# Estimates from a network trained on simulations (not calculations)

ML-r2SCAN meta-GGA run on GeSiTe3 (P-31m), (10-13) surface finished: work function = 4.91 eV